Formula; Space group; Theory; Remark; Result
Mg6In5Ti; Cmmm; ML-r2SCAN; -; formation energy -0.09 eV per atom
AsBaClSr; R3m, No. 160; ML-r2SCAN+rVV10; without LO-TO splitting; highest zone-center phonon 177 cm⁻¹
BiCr3N2; Cmcm; ML-r2SCAN; -; estimated band gap 0.00 eV
PdZn on ZnS(001); -; ML-r2SCAN; -; interface energy 1.25 J/m²